Properties predicted by machine learning for known or invented materials (not calculations).

Formula & Symmetry & System & Functional & Remark & Result \\
\hline
CuAl$_2$(110) (I4/mcm)/ZnIn$_2$Se$_4$(100) (I$\bar{4}$) & - & - & ML-r2SCAN+rVV10 with HSE06 band edges & this method failed a lab check & barrier height Φ$_{Bn}$ 0.45 eV \\
Sr(NO$_3$)$_2$ & Pa$\bar{3}$, cubic & Ba-for-Sr substitution (Ba$_{Sr}$) & ML-DD-RSH-CAM & further charges may be stable & E(0/-) - E$_{VBM}$ 7.87 eV \\
tetragonal As$_2$O$_5$ & - & Cr-for-As substitution (Cr$_{As}$) & ML-r2SCAN with HSE06 band edges & further charges may be stable & E(0/-) - E$_{VBM}$ 3.02 eV \\
RbLuTe2 & R-3m & interstitial Te & ML-r2SCAN+rVV10 with HSE06 band edges & further charges may be stable & E(0/-) - E$_{VBM}$ 1.65 eV \\
ZrSiSe(001) (P4/nmm)/MgB$_7$(010) (Imma), lattice match 4 & - & - & ML-r2SCAN+rVV10 with HSE06 band edges & this method failed a lab check & barrier height Φ$_{Bn}$ 1.20 eV \\
glassy Sc$_{32}$Ge$_{35}$Te$_{33}$ (at.%) & - & - & ML-r2SCAN+rVV10 & a learned potential made the glass & formation energy relative to the pure elements -0.57 eV atom⁻¹ \\
Ca$_4$MgS$_5$(001) surface & Immm, orthorhombic & - & ML-DFT (r2SCAN) & - & E$_{vac}$ − E$_{VBM}$ 5.20 eV \\
LuCrO3 & Pnma & - & ML-r2SCAN+U & - & average linear thermal expansion coefficient at room temperature 6.8 10⁻⁶/K \\
amorphous Si53Al33Sr14 oxide & - & - & ML-DFT (r2SCAN) & a learned potential made the glass & energy of formation (E$_{form}$) -3.07 eV atom⁻¹ \\
Zr(0001)–monolayer WSi$_2$N$_4$ interface & - & - & ML-r2SCAN+rVV10 & - & work of adhesion W$_{adh}$ for rigid separation 0.79 J/m2 \\
V$_{30}$S$_6$N$_5$O$_4$ & Immm, orthorhombic & - & ML-DFT (r2SCAN) & - & predicted electronic band gap 0.00 eV \\
VGe$_{12}$Bi$_7$Sb$_{12}$S$_{48}$ & Cm, monoclinic & - & ML-r2SCAN and r2SCAN+rVV10 & - & high-frequency dielectric constant 9.7 \\
amorphous Ni61W39 & - & - & ML-DFT (r2SCAN) & a learned potential made the glass & mass per unit volume 14.22 g/cm3 \\
glassy Ge$_{33}$As$_{44}$Se$_{23}$ (at.%) & - & - & ML-r2SCAN+rVV10 & a learned potential made the glass & mass per unit volume 4.83 g/cm3 \\
NaGaSb$_2$ & P2$_1$/c, monoclinic & Si-for-Ga substitution (Si$_{Ga}$) & ML-r2SCAN with HSE06 band edges & further charges may be stable & E(+/0) - E$_{VBM}$ 0.92 eV \\
Sc$_3$Cr$_2$Sb$_3$(10$\bar{1}$2) surface & P6$_3$/mcm, hexagonal & - & ML-DFT (r2SCAN) & - & surface energy σ 0.94 J/m2 \\